1. a-W-Te-Pb-O (cation ratio W:Te:Pb = 48:31:21): ML-r2SCAN+rVV10 (remark: a learned potential made the glass) Young's modulus 38.2 GPa
2. amorphous Al60Si15Ba14B11 oxide: ML-r2SCAN+rVV10 (remark: a learned potential made the glass) Young's modulus 82 GPa
3. amorphous Al47Ta24Zr20Nb9: ML-DFT-r2SCAN (remark: a learned potential made the glass; the modulus is about 15% above a fully relaxed glass's) Young's modulus 137 GPa
4. a-Te-Ge-Si-Se (16 at.% Ge, 10 at.% Si and 7 at.% Se, balance Te): ML-r2SCAN+rVV10 (remark: a learned potential made the glass) Young's modulus 18.5 GPa
5. a-Al-P-Mg-O (cation ratio Al:P:Mg = 59:22:19): ML-r2SCAN+rVV10 (remark: a learned potential made the glass) Young's modulus 111 GPa
6. amorphous Ge26Ag24Te31Se19: ML-r2SCAN+rVV10 (remark: a learned potential made the glass) Young's modulus 32.7 GPa
7. a-As-Te-Si (44 at.% Te and 10 at.% Si, balance As): ML-r2SCAN+rVV10 (remark: a learned potential made the glass) Young's modulus 20.6 GPa
8. a-Si0.054B0.946:H (26 at.% H, ρ = 1.876 g/cm³): ML-r2SCAN+rVV10 (remark: a learned potential made the glass) Young's modulus 161 GPa